Estimates, from a fitted model

# ML-estimated Debye temperature [K]; ML-estimated compression modulus [GPa]
Fe2 La1 Ni9: 362 150
ZrSnRu: 313 160
Cd1 In4 Zr5 (P4/mmm): 283 90
Al3 Ce1 Ge1: 339 80
NbSbS2: 272 71
Eu6 Pt1 Sb2: 164 35
Ga2 La1 Rh3: 389 150
La1 Se13: 165 20
Dy1 Ni1 Sb2: 253 90
B1 La1 Pt3: 261 160
Na3CrBi3Os9: 205 130
Lu0.25Sc0.75MnSi: 435 110
EuPd1.73Au0.27Si2: 263 110
Ag2 Ga2 La1 (P4/nmm): 245 77
Zr0.4Nb0.6Ni2Al: 315 160
In1 Pd1 Sc1: 254 100
Ta1.69Hf0.31C0.963: 411 250
Ga0.82Mg0.18 (P63/mmc): 256 55
Na1 O12 Pd3 Ru4: 493 230
Eu0.15Yb0.85AgFe4: 285 110
CaRhF5: 317 40
Fe1 Gd2 Ge2: 291 80
Sb0.7O0.3: 224 50
HfAlCo: 347 150
Cd1 Ni6 Sn6: 310 120
Ce0.03La0.97: 141 27
ErPtPb: 205 110
Hf2.72Ni2Sn0.28: 280 150
Ba2 Ge2 Mn1 O1 S6 (P-42_1m): 244 46
As4 Eu1 Fe4 Na1: 259 56
N1 Ti3: 497 160
Er5Rh2Pb4: 190 79